Values estimated by a neural network for known or invented materials (not calculations):

When BaLa2NiO5 (I4/mcm, #140) is calculated with ML-DFT (r2SCAN), the estimated VBM–CBM gap is 1.72 eV.